Ge2OsTe2 in P21/c; ML-r²SCAN; electron effective mass: 0.56 m_0
ZnCo3(P2O7)2 in P2_1, No. 4; ML-r2SCAN+U; electron effective mass: 27.4 m_0
AcFeTe3 in Pnma, No. 62; ML-r2SCAN, without spin-orbit coupling, over all directions; electron effective mass: 1.39 m_0
HgWBr5 in C2/c, No. 15; ML-r2SCAN+U; electron effective mass: 0.99 m_0
nickel orthotellurate in C2/c, No. 15; ML-r²SCAN; electron effective mass: 0.39 m_0
CoGaF6 in P-1, No. 2; ML-r2SCAN+U; electron effective mass: 30 m_0
K2C6ON8 in Fddd, No. 70; ML-r²SCAN; electron effective mass: 6.5 m_0
NiPtO4 in P4_122, No. 91; ML-r2SCAN+U; electron effective mass: 2.9 m_0
calcium thiogallate in Fddd, No. 70; ML-r²SCAN; electron effective mass: 0.70 m_0
KInP2 in P21; ML-r2SCAN+rVV10; electron effective mass: 0.55 m_0
Sr3CdS4 in Pmmm, No. 47; ML-r2SCAN+rVV10; electron effective mass: 0.33 m_0
Mn6Cd2Bi2S11 in I4, No. 79; ML-r²SCAN; electron effective mass: 0.61 m_0
SrMoN3 in P1, No. 1; ML-r²SCAN; electron effective mass: 1.50 m_0
AgInSiSe4 in P4/mmm, No. 123; ML-r2SCAN+rVV10; electron effective mass: 0.213 m_0
IrPS4 in C2/m, No. 12; ML-r2SCAN+rVV10; electron effective mass: 0.60 m_0
LaY2TaO7 in Cmcm, No. 63; ML-r²SCAN; electron effective mass: 1.81 m_0